Estimated by a model fitted to DFT

crystal  method  work of separation [J/m²]
hexagonal nickel antimonide (0001)/cubic Co2MnSi(111)  surrogate r2SCAN+rVV10  4.87